Machine-learning estimates (not calculations)

compound; symmetry; system; theory; remark; result
YSc3Ni4; R-3m; -; ML-r²SCAN; -; estimated band gap 0.0 eV
terbium mercury selenide Tb2HgSe4; #62; (011) face; ML-r²SCAN; -; surface energy 0.5 J/m²
amorphous As21Sb45Te17Se17; -; -; ML-r²SCAN with HSE06's shift; "a learned potential made the glass; this method failed a lab check"; estimated Tauc gap 0.5 eV
rubidium lithium aluminum fluoride Rb2LiAlF6; #14; (001) face, from the bulk band edges; ML-r²SCAN; -; ionization potential 7.0 eV
amorphous Al0.97Ge0.03O1.52; -; -; ML-r²SCAN with HSE06's shift; "a learned potential made the glass; this method failed a lab check"; estimated Tauc gap 5.3 eV
Mg4MnTa3C8; R-3m; -; ML-HSE; -; estimated band gap 0.0 eV
Gd2(SiN2)NCl; Cmmm; -; ML-r²SCAN; -; mean electron effective mass 1.3 electron masses
HgF2·H2O; #129; -; ML-r²SCAN+rVV10; -; hole mass 2.1 m_e
lithium aluminum indium oxide Li9AlIn4O12; #14; -; ML-HSE; -; estimated band gap 4.3 eV
Ga(010) on Al-ended LiAlO2(101) (γ-LiAlO2 structure); -; -; ML-r²SCAN+rVV10; this method failed a lab check; work of separation 1.2 J/m²
Zn2ZrSeF12; #148; -; ML-r²SCAN+rVV10; -; estimated band gap 4.9 eV
ClSr2Mn4Zn2Sb4; #139; -; ML-r²SCAN; -; estimated band gap 0.0 eV
copper indium sulfide CuIn2S4; #227; -; ML-HSE; -; estimated band gap 0.0 eV
Ca13Ga3CoSn5; Pm; -; ML-r²SCAN; -; resistivity at 300 K 160 μΩ cm
BaRa2TcH2O7; P-1; (10-1) surface; ML-r²SCAN; -; surface energy 0.5 J/m²
PdMo on an a-Al2O3 substrate; -; -; ML-r²SCAN; "a learned potential made the glass; this method failed a lab check"; effective work function 4.5 eV